# ML estimates for possibly hypothetical materials (not first-principles results)

Calculations on Zr19.8Hf8.2Y4.8Si1.4O65.9 glass with ML-r²SCAN (remark: a learned potential made the glass) yield a static dielectric constant ε0 of 21.3.